Approximate values from a learned model for real and hypothetical materials (not calculations)

formula, symmetry, case, theory, migration energy ΔEm [eV]
YMnSi, P6/mmm, "diffusion of interstitial Si, path: the easiest", ML-r²SCAN on a learned potential's paths, 1.18
TaO(BO3), Imma, "diffusion of interstitial B, ion charge: 2, path: the easiest", ML-r²SCAN on a learned potential's paths, 1.30
K2(OH)Br, P2_1/m, "diffusion of interstitial Br, ion charge: 2, path: the easiest", ML-r²SCAN on a learned potential's paths, 0.17
Be4TeS3, P-43m, "Be migration by the interstitial mechanism, charge: 2, path: the easiest", ML-r²SCAN+rVV10 on a learned potential's paths, 0.52
NdRh3Si2, Imma, "Si migration by the interstitial mechanism, path: the easiest", ML-r²SCAN on a learned potential's paths, 1.24
PaAg2, P6_222, "diffusion of interstitial Ag, path: the easiest", ML-r²SCAN on a learned potential's paths, 0.06
Zr2Fe2Rh, I4/mmm, "Fe vacancy hopping, path: the easiest", ML-r²SCAN on a learned potential's paths, 1.12
lanthanum sesquioxide (La2O3), R-3c, "O vacancy hopping, ion charge: -2, path: the easiest", ML-HSE06 on a learned potential's paths, 0.64
Mo6Si5, Ibam, "Mo migration by the vacancy mechanism, path: the easiest", ML-r²SCAN on a learned potential's paths, 2.69
gallium orthoborate (GaBO3), P-3c1, "B vacancy hopping, ion charge: 2, path: the easiest", ML-r²SCAN on a learned potential's paths, 2.40
AuSe2, Pa-3, "Au migration by the interstitial mechanism, path: the easiest", ML-r²SCAN on a learned potential's paths, 0.30
Ca12Mg3Ni10B2O36, R3m, "Mg vacancy hopping, ion charge: 2, path: the easiest", ML-r²SCAN+U on a learned potential's paths, 2.10
Ra3SmRhO6, R-3c, "O vacancy hopping, ion charge: -2, path: the easiest", ML-r²SCAN on a learned potential's paths, 1.05
Sn4C, Pmma, "C vacancy hopping, path: the easiest", ML-r²SCAN on a learned potential's paths, 1.92
LuTi8Se7, Cmc21, "Se migration by the vacancy mechanism, path: the easiest", ML-r²SCAN on a learned potential's paths, 1.98
wurtzite-derived Zn3MoN4, -, "diffusion of interstitial Zn, ion charge: 2, path: the easiest", ML-r²SCAN on a learned potential's paths, 0.29
CsPaN2, I-42d, "diffusion of interstitial Cs, ion charge: 2, path: the easiest", ML-HSE06 on a learned potential's paths, 0.20
In6TeO12, R-3, "In vacancy hopping, ion charge: 3, path: the easiest", ML-r²SCAN on a learned potential's paths, 2.09
kotoite (trimagnesium diborate), -, "Mg vacancy hopping, ion charge: 2, path: the easiest", ML-HSE06 on a learned potential's paths, 1.08
Na4Sb3VO12, R3, "Na vacancy hopping, ion charge: 1, path: the easiest", ML-HSE06 on a learned potential's paths, 0.85
KLiV2O6, C2/c, "K migration by the interstitial mechanism, charge: 2, path: the easiest", ML-HSE06 on a learned potential's paths, 0.36
YGaCu2Pt4, Pccn, "Cu vacancy hopping, ion charge: 1, path: the easiest", ML-HSE06 on a learned potential's paths, 1.10
Na4B5C5, Cm, "C migration by the vacancy mechanism, path: the easiest", ML-r²SCAN on a learned potential's paths, 2.09
germanium(II) sulfide (GeS), P-3c1, "S vacancy hopping, ion charge: 2, path: the easiest", ML-r²SCAN+rVV10 on a learned potential's paths, 0.72
GaPaO4, P2/c, "O migration by the vacancy mechanism, charge: -2, path: the easiest", ML-r²SCAN on a learned potential's paths, 0.80
BaZnSiO4, Pna21, "Ba migration by the vacancy mechanism, charge: 2, path: the easiest", ML-r²SCAN on a learned potential's paths, 1.26
Hf6W3O2, C2/m, "diffusion of interstitial O, path: the easiest", ML-r²SCAN on a learned potential's paths, 2.20
NaLa6Pb, P4/mmm, "Na vacancy hopping, path: the easiest", ML-r²SCAN on a learned potential's paths, 0.61
ZrGeO4, I41/a, "Zr migration by the interstitial mechanism, charge: 4, path: the easiest", ML-r²SCAN on a learned potential's paths, 3.33
La5Y3S8, R-3m, "S migration by the vacancy mechanism, path: the easiest", ML-r²SCAN on a learned potential's paths, 2.28
La3NiAlSe7, P6_3, "Ni vacancy hopping, ion charge: 2, path: the easiest", ML-r²SCAN on a learned potential's paths, 0.81
Gd2Ti2O7, Fd-3m, "O migration by the vacancy mechanism, charge: -2, path: the easiest", ML-HSE06 on a learned potential's paths, 0.33